Values estimated by a neural network for materials that may not exist (not simulated directly):

Within ML-r2SCAN+rVV10, MgAl<sub>2</sub>Se<sub>4</sub>(0001) deposited on Al<sub>4</sub>C<sub>3</sub>(0001) (remark: this method failed a lab check) is found to have a work of separation of 0.3 J/m².
The point defect Al<sub>Mg</sub> in orthorhombic La<sub>2</sub>MgZnTe<sub>5</sub> (space group Cmc2<sub>1</sub>) (at the allowed chemical potentials that minimize its formation energy) was studied in ML-r2SCAN+rVV10 with HSE06 band edges (remark: further charges may be stable), where its formation energy with Fermi level in mid gap equals 0.3 eV.
Within ML-r2SCAN with HSE06 band edges, PtAl<sub>2</sub> on BP(110) (remark: this method failed a lab check) is found to have an electron barrier of 1.5 eV.
monoclinic ScNb<sub>2</sub>Co<sub>2</sub>Ge<sub>2</sub>Te<sub>2</sub>S<sub>10</sub> (space group P2<sub>1</sub>/m) was studied in ML-r2SCAN+rVV10, where its predicted band gap equals 0.0 eV.
Within ML-r2SCANh, CsThSnP3 (space group Cmcm) (remark: without LO-TO splitting) is found to have a highest zone-center phonon frequency of 355 cm⁻¹.
Re(0001) deposited on GeSb<sub>2</sub>Te<sub>4</sub>(0001) was studied in ML-r2SCAN+rVV10 with HSE06 band edges (remark: this method failed a lab check), where its electron barrier equals -0.1 eV.
Within ML-r²SCAN, hexagonal CaErAl (space group P6<sub>3</sub>/mmc) is found to have a bulk modulus of 46 GPa.
a (111)-oriented monoclinic VSbS<sub>4</sub> surface (space group C2/m) (from the bulk band edges) was studied in ML-HSE06, where its ionization potential equals 6.2 eV.
PdSb<sub>2</sub> on AlGaN<sub>2</sub>(000-1) was studied in ML-r²SCAN, where its interface energy equals 2.2 J/m².
S interstitial migration in cubic Ca<sub>4</sub>SeS<sub>3</sub> (space group P-43m) (path: the easiest) was studied in ML-r2SCAN on a learned potential's paths, where its migration barrier equals 0.6 eV.
Within ML-r²SCAN, orthorhombic MoInSn (space group Cmce) is found to have a formation energy of 0.1 eV per atom.
tetragonal Cu<sub>3</sub>VS<sub>4</sub> (space group I-4c2) was studied in ML-HSE06, where its predicted band gap equals 1.7 eV.